Values estimated by a neural network for materials that may not exist

Within ML-DFT (r2SCAN), B<sub>2</sub>Ga<sub>5</sub>Mg<sub>3</sub> (#127) is found to have a reflectivity at 650 nm of 70.1 %.